Sr₂InGe₃ [P3m1, #156], (112̄2) face / an ML model of the study of adsorption in HSE06 (starting from r²SCAN's structures) / energy of nitrogen adsorption with the Heyd–Scuseria–Ernzerhof (HSE06) functional: 0.32 eV